formula	symmetry	method	remark	maximum zone-center phonon frequency (no LO-TO splitting) [cm-1]
La2O3	P-3m1	ML-r2SCAN meta-GGA	without LO-TO splitting	437
CaMg3VO5	R3m, No. 160	ML-r2SCAN meta-GGA	without LO-TO splitting	623
Sb2CoPbO6	P21/c, No. 14	ML-r²SCAN+U	without LO-TO splitting	700
BaAl2Sb2O7	R32, No. 155	ML-r2SCAN meta-GGA	without LO-TO splitting	966
Rb2MgCl4	I4/mmm, No. 139	ML-r²SCAN+rVV10	without LO-TO splitting	306
Ce3PtZrO9	Fmmm, No. 69	ML-PBEsol+U	without LO-TO splitting	675
Co4AlSe8	C2/m, No. 12	ML-r2SCAN meta-GGA	without LO-TO splitting	311
FrGa3	I-4m2, No. 119	ML-r2SCAN meta-GGA	without LO-TO splitting	251
Ca2GaAlS5	Cmc21, No. 36	ML-r²SCAN+rVV10	without LO-TO splitting	484
Zn2Sn2AsP3	C2, No. 5	ML-r²SCAN+rVV10	without LO-TO splitting	346
AcAs	P63mc, No. 186	ML-HSEsol	without LO-TO splitting	138
Na3NbS4	Fdd2, No. 43	ML-r2SCAN meta-GGA	without LO-TO splitting	438